Estimated by a model fitted to DFT

1. zirconia (No. 137), interstitial silver diffusion, tetragonal, +2 charge state: ML-estimated DFT (r2SCAN) migration barrier 1.91 eV